Estimates, from a fitted model

ML-estimated ΔH_f [eV/atom]:
LiPd7: -0.14
MgAl2Fe: -0.20
Y₂Cu₃: -0.25
BiN: 0.37
Rb₂Se₃O₁₀: -1.11
AgCO: -0.33
NaTe₂Ag₂: -0.40
FOPr: -4.16